Estimates from a network trained on simulations for materials that may not exist (not simulated directly):

Q: What does ML-r2SCAN give for the CoAl/BP(001) interface?
A: The interfacial energy is 1.70 J/m^2.

Q: What does ML-r2SCAN give for the NbPd3/diamond(110) interface?
A: The interfacial energy is 4.30 J/m^2.

Q: What does ML-r2SCAN give for the IrSi/GaN(000-1) interface?
A: The interfacial energy is 1.50 J/m^2.

Task: estimate the ML-r2SCAN result for the LaIr5/CdS(10-10) interface.
Answer: interfacial energy -0.76 J/m^2

Q: What does ML-r2SCAN give for the ZrH/Si(001) interface, with interfacial Pt?
A: The interfacial energy is -0.55 J/m^2.

Task: estimate the ML-r2SCAN result for ScNiGa2 on GaN(000-1).
Answer: interfacial energy 0.44 J/m^2

Q: What does ML-r2SCAN give for the ZrIr2/β-Ga2O3(001) interface?
A: The interfacial energy is 0.04 J/m^2.

Task: estimate the ML-r2SCAN result for the NbAl3/CdSe(10-10) interface.
Answer: interfacial energy 1.04 J/m^2

Q: What does ML-r2SCAN give for the Au5Sn/β-Ga2O3(100) interface?
A: The interfacial energy is 0.97 J/m^2.

Q: What does ML-r2SCAN give for the LaSi/H-terminated diamond(001) interface?
A: The interfacial energy is 1.13 J/m^2.

Q: What does ML-r2SCAN give for the ReSi/H-terminated diamond(110) interface?
A: The interfacial energy is 1.17 J/m^2.

Q: What does ML-r2SCAN give for Ni3Sb on O-terminated diamond(001)?
A: The interfacial energy is -1.11 J/m^2.

Task: estimate the ML-r2SCAN result for ZrNi2Si2 on c-BN(001).
Answer: interfacial energy 3.58 J/m^2

Task: estimate the ML-r2SCAN result for the HfRh3/c-BN(110) interface.
Answer: interfacial energy 3.55 J/m^2

Q: What does ML-r2SCAN give for the Sc3CoC4/diamond(111) interface?
A: The interfacial energy is 2.61 J/m^2.

Q: What does ML-r2SCAN give for the TiP/F-terminated diamond(110) interface?
A: The interfacial energy is -3.39 J/m^2.

Q: What does ML-r2SCAN give for the YCo5/β-Ga2O3(-201) interface?
A: The interfacial energy is -1.83 J/m^2.

Q: What does ML-r2SCAN give for the Ga/c-BN(001) interface?
A: The interfacial energy is 4.28 J/m^2.

Task: estimate the ML-r2SCAN result for the AuCu3/CdS(10-10) interface.
Answer: interfacial energy 0.89 J/m^2

Q: What does ML-r2SCAN give for the ScRh/BeTe(110) interface?
A: The interfacial energy is 0.37 J/m^2.

Task: estimate the ML-r2SCAN result for W2B on Si(111).
Answer: interfacial energy 1.62 J/m^2

Task: estimate the ML-r2SCAN result for the Y2C/Si(001) interface, with interfacial Ga.
Answer: interfacial energy -0.55 J/m^2

Q: What does ML-r2SCAN give for the Re2P/InGaAs2(001) interface?
A: The interfacial energy is 1.46 J/m^2.

Q: What does ML-r2SCAN give for Ta3Au on AlN(10-10)?
A: The interfacial energy is 2.20 J/m^2.

Task: estimate the ML-r2SCAN result for the Fe3Ge/GaP(110) interface.
Answer: interfacial energy 2.03 J/m^2

Task: estimate the ML-r2SCAN result for the RhO2/Si(111) interface.
Answer: interfacial energy -6.57 J/m^2

Q: What does ML-r2SCAN give for the Ag3Sb/3C-SiC(110) interface?
A: The interfacial energy is 2.25 J/m^2.

Q: What does ML-r2SCAN give for the LaPd5/α-Ga2O3(11-20) interface?
A: The interfacial energy is -0.16 J/m^2.

Q: What does ML-r2SCAN give for Hf2Cu on InAs(001)?
A: The interfacial energy is -0.19 J/m^2.

Q: What does ML-r2SCAN give for the ScCu2Ga/Si(111) interface, with interfacial Ir?
A: The interfacial energy is -0.34 J/m^2.

Task: estimate the ML-r2SCAN result for YPd3 on diamond(001).
Answer: interfacial energy 4.28 J/m^2

Task: estimate the ML-r2SCAN result for PtBi2 on GaN(0001).
Answer: interfacial energy 1.71 J/m^2